{"formula": "ZnSe/In0.625Ga0.375P on GaAs(001)", "xc": "ML-HSE06+SOC", "remark": "this method failed a lab check", "electron barrier from the first layer into the second [eV]": -0.12}
{"formula": "junction between AlGaP (Al fraction 0.5) and InGaAs (In fraction 0.0625) on Al0.4375Ga0.5625P(001)", "xc": "ML-HSE06+SOC", "remark": "this method failed a lab check", "electron barrier from the first layer into the second [eV]": 0.13}
{"formula": "Al0.9375Ga0.0625As/Zn0.25Mg0.75S0.8125Te0.1875 on InP(001)", "xc": "ML-HSE06+SOC", "remark": "this method failed a lab check", "electron barrier from the first layer into the second [eV]": 0.17}
{"formula": "Zn0.125Cd0.875S/Al0.875Ga0.125Sb on AlP(001)", "xc": "ML-HSE06+SOC", "remark": "this method failed a lab check", "electron barrier from the first layer into the second [eV]": 0.32}